Formula, Theory, Remark, Reversible work of separation per unit interface area [J m-2]
two-layer WCrCl5, ML-r²SCAN+rVV10, this method failed a lab check, 0.218
two-layer AgGa6N6H4O2, ML-r²SCAN+rVV10, this method failed a lab check, 0.413
bilayer VCu2Te4, ML-r²SCAN+rVV10, this method failed a lab check, 0.367
two-layer AgBiTi2Se6, ML-r²SCAN+rVV10, this method failed a lab check, 0.327
two-layer GaSiTe3, ML-r²SCAN+rVV10, this method failed a lab check, 0.271
two-layer AcGaI, ML-r²SCAN+rVV10, this method failed a lab check, 0.229
two-layer CuTe2I, ML-r²SCAN+rVV10, this method failed a lab check, 0.301
two-layer CdSeO3(H2O), ML-r²SCAN+rVV10, this method failed a lab check, 0.256
two-layer InOBr, ML-r²SCAN+rVV10, this method failed a lab check, 0.214
W bilayer, ML-r²SCAN+rVV10, this method failed a lab check, 0.383
two-layer TeO2, ML-r²SCAN+rVV10, this method failed a lab check, 0.448
two-layer AuOBr, ML-r²SCAN+rVV10, this method failed a lab check, 0.257
bilayer CoSe, ML-r²SCAN+rVV10, this method failed a lab check, 0.380
two-layer HfTeS, ML-r²SCAN+rVV10, this method failed a lab check, 0.278
two-layer Nb2CSe2, ML-r²SCAN+rVV10, this method failed a lab check, 0.386
bilayer B2Te2O9, ML-r²SCAN+rVV10, this method failed a lab check, 0.428